- single-layer MoSe2/PdBi2 interface: ML-r2SCAN+rVV10 unrelaxed interfacial cleavage energy 0.4 J m⁻²
- single-layer Bi2Te3/Ru (0001) interface: ML-r2SCAN+rVV10 unrelaxed interfacial cleavage energy 1.9 J m⁻²
- monolayer MoSi2N4 on Ag(100): ML-r2SCAN+rVV10 unrelaxed interfacial cleavage energy 0.4 J m⁻²
- single-layer BiOBr/Ni (111) interface: ML-r2SCAN+rVV10 unrelaxed interfacial cleavage energy 0.5 J m⁻²
- single-layer GaTe/PdTe2 interface: ML-r2SCAN+rVV10 unrelaxed interfacial cleavage energy 0.3 J m⁻²
- single-layer SnS2/Ru (0001) interface: ML-r2SCAN+rVV10 unrelaxed interfacial cleavage energy 6.3 J m⁻²
- monolayer phosphorene on Pd(110): ML-r2SCAN+rVV10 unrelaxed interfacial cleavage energy 3.3 J m⁻²
- monolayer BiOBr on Rh(100): ML-r2SCAN+rVV10 unrelaxed interfacial cleavage energy 0.8 J m⁻²
- monolayer ZrS3 on Pt(111): ML-r2SCAN+rVV10 unrelaxed interfacial cleavage energy 1.4 J m⁻²
- monolayer MoTe2 on TaSe2: ML-r2SCAN+rVV10 unrelaxed interfacial cleavage energy 0.3 J m⁻²
- single-layer PtSe2/Cr (110) interface: ML-r2SCAN+rVV10 unrelaxed interfacial cleavage energy 2.2 J m⁻²
- single-layer WSSe (S side down)/Ag (110) interface: ML-r2SCAN+rVV10 unrelaxed interfacial cleavage energy 0.7 J m⁻²
- single-layer BiOBr/Os (10-10) interface: ML-r2SCAN+rVV10 unrelaxed interfacial cleavage energy 0.6 J m⁻²
- single-layer GaS/Mg (0001) interface: ML-r2SCAN+rVV10 unrelaxed interfacial cleavage energy 0.2 J m⁻²
- monolayer GaSe on ZrSiSe: ML-r2SCAN+rVV10 unrelaxed interfacial cleavage energy 0.3 J m⁻²
- single-layer MoS2/Cd (10-10) interface: ML-r2SCAN+rVV10 unrelaxed interfacial cleavage energy 0.4 J m⁻²
- single-layer GeS/1T-TaSe2 interface: ML-r2SCAN+rVV10 unrelaxed interfacial cleavage energy 0.3 J m⁻²
- single-layer α-In2Se3 (tetrahedral In down)/VN (100) interface: ML-r2SCAN+rVV10 unrelaxed interfacial cleavage energy 0.4 J m⁻²
- monolayer MoSe2 on WSi2(110): ML-r2SCAN+rVV10 unrelaxed interfacial cleavage energy 0.8 J m⁻²
- single-layer MoSSe (Se side down)/Rh (100) interface: ML-r2SCAN+rVV10 unrelaxed interfacial cleavage energy 1.6 J m⁻²
- single-layer α-In2Se3 (tetrahedral In down)/Ir (110) interface: ML-r2SCAN+rVV10 unrelaxed interfacial cleavage energy 2.7 J m⁻²
- single-layer PdS2/Au (111) interface: ML-r2SCAN+rVV10 unrelaxed interfacial cleavage energy 0.7 J m⁻²
- single-layer InSe/PdTe2 interface: ML-r2SCAN+rVV10 unrelaxed interfacial cleavage energy 0.3 J m⁻²
- single-layer Bi2Te3/HfSiS interface: ML-r2SCAN+rVV10 unrelaxed interfacial cleavage energy 0.3 J m⁻²